Estimates from a network trained on simulations for real and hypothetical materials

crystal, theory, remark, work of separation [J m-2]
Sn (100) on top of MgCO3 (10−14), ML-r2SCAN+rVV10, this method failed a lab check, 0.33
CuZn(110) on Sr-ended SrZrO3(101) (orthorhombic perovskite structure), ML-r2SCAN+rVV10, this method failed a lab check, 1.04
Nb (110) on top of Si-ended W5Si3 (110), ML-r2SCAN+rVV10, this method failed a lab check, 4.20
CuAu (101) on top of MgAl2O4 (001), ML-r2SCAN+rVV10, this method failed a lab check, 0.72
Cd (0001) on top of Sr-ended SrMoO3 (001), ML-r2SCAN+rVV10, this method failed a lab check, 0.87
AgMg (110) on top of SrO-ended SrTiO3 (001), ML-r2SCAN+rVV10, this method failed a lab check, 0.83
Pt(111) on ZrSi2(001) (C49 structure), ML-r2SCAN+rVV10, this method failed a lab check, 4.64
Re (0001) on top of CaO (110), ML-r2SCAN+rVV10, this method failed a lab check, 1.73
Ca (111) on top of MoO2 (100), ML-r2SCAN+rVV10, this method failed a lab check, 2.57
CuZn (110) on top of TiSi-ended Ti5Si3 (10−11), ML-r2SCAN+rVV10, this method failed a lab check, 2.95
Rh (111) on top of Mo-ended MoB2 (0001), ML-r2SCAN+rVV10, this method failed a lab check, 5.74
TiAl (101) on top of Li-ended LiAlO2 (101), ML-r2SCAN+rVV10, this method failed a lab check, 1.06
Pt3Sn (111) on top of Mo2N (101), ML-r2SCAN+rVV10, this method failed a lab check, 3.22
Bi (0001) on top of TiO2-ended SrTiO3 (001), ML-r2SCAN+rVV10, this method failed a lab check, 0.43
Pb (111) on top of ZnTiO3 (0001), ML-r2SCAN+rVV10, this method failed a lab check, 0.66
Sr (111) on top of MgO (110), ML-r2SCAN+rVV10, this method failed a lab check, 1.54
RuAl (110) on top of Si2N2O (010), ML-r2SCAN+rVV10, this method failed a lab check, 2.39
CuZn (110) on top of C54-type TiSi2 (010), ML-r2SCAN+rVV10, this method failed a lab check, 2.68
Re (0001) on top of MoO2 (100), ML-r2SCAN+rVV10, this method failed a lab check, 2.18
In(101) on LiCl(001) (rock salt structure), ML-r2SCAN+rVV10, this method failed a lab check, 0.25
Pb (001) on top of SrMoO4 (001), ML-r2SCAN+rVV10, this method failed a lab check, 0.31
Pd(111) on SrHfO3(001) (orthorhombic perovskite structure), ML-r2SCAN+rVV10, this method failed a lab check, 1.41
Pt(111) on ZnWO4(010) (wolframite structure), ML-r2SCAN+rVV10, this method failed a lab check, 0.86
Rh(111) on LaB6(111) (calcium hexaboride structure), ML-r2SCAN+rVV10, this method failed a lab check, 3.30